None of the values below was calculated or measured; each is a machine-learned estimate of what the named method would yield. Some random noise has been added.

With the surrogate DFT (r2SCAN) functional, the relaxed film-substrate work of separation for an interface holding 1.1e15 B atoms per square centimetre between Ru(0001) and BiOCl(001) (remark: not checked against measurements) works out to 0.0 J/m2.
The surrogate DFT (r2SCAN) data give the interfacial segregation energy (energy at the preferred interface site, taking the semiconductor interior as zero) for a-Mg0.8Al0.2O1.1 on Si(001) with the Be-on-Si substitution at the interface (remark: an idealized interface; a learned potential made the glass) as -0.8 eV.
Q: What is the surrogate hybrid DFT (HSE06) association energy (neutral pair from neutral constituents, positive = bound) for a pair made of a Na interstitial defect and an Au interstitial defect in monoclinic HfO2 (P21/c, no. 14)? A: about 2.8 eV.
Applied to the Li(110)/Nb-terminated NbB2(0001) interface after the addition of 6.0 atoms of Cl per square nanometre (remark: not checked against measurements), surrogate DFT (r2SCAN) gives the work of separation after relaxation as 0.5 J/m2.
With the surrogate DFT (r2SCAN) functional, the segregation energy for interstitial Cu at the boundary between Si(111) and a film of PtGe (remark: an idealized interface) works out to about -1.3 eV.
Note on Ga occupying one Si site at the interface of Si(111) with an overlayer of PdGe (MnP type) (remark: an idealized interface): segregation energy (negative when the best interface site is more stable than a site inside the semiconductor) with surrogate DFT (r2SCAN) is about -1.03 eV.
When the Na(110)/SrF2(111) boundary decorated with 1.50 ML of S (remark: this method failed a lab check: a work of adhesion's change between two substrates) is treated with surrogate r2SCAN+rVV10, the interfacial work of separation (both surfaces relaxed, impurity retained by the one that binds it more strongly) is 0.3 J/m2.
Entry for a pair made of a Li-on-B substitution and a vacant As site (Li_B–Vac_As) in zinc-blende BAs: surrogate hybrid DFT (HSE06) association energy for neutral defects (energy released on pairing) = about 2.8 eV.
For the work of separation for the La(111)/Hf-terminated HfB2(0001) junction incorporating a sheet density of 6.5e14 B atoms per cm² (remark: this method has passed no lab check, and failed one on pairs that react), the surrogate r2SCAN+rVV10 value is about 3.5 J/m2.
Surrogate hybrid DFT (HSE06) puts the trapping energy (energy released when the neutral cluster binds one more neutral interstitial) for one Li atom in an interstitial position attached to a vacancy whose nearest neighbours include two Be in Si-I at about 1.6 eV.
Using surrogate r2SCAN+rVV10, we find that the work of separation (relaxed, with the impurity staying on whichever surface gives the lower energy) for the Mo(110)/YF3(010) boundary decorated with O at a coverage of 0.42 ML (remark: this method failed a lab check: a work of adhesion's change between two substrates) is 0.9 J/m2.
